compound  functional  result
YScO3(001) (Pnma) on Y6WO12(01-12) (R-3)  ML-r2SCAN+rVV10 with HSE06 band edges  valence band offset ΔEv (positive if lower in Y6WO12) 0.27 eV
Na2Se(111) (Fm-3m) on LaAlO3(0001) (R-3c)  ML-r2SCAN+rVV10 with HSE06 band edges  valence band offset ΔEv (positive if lower in LaAlO3) 2.51 eV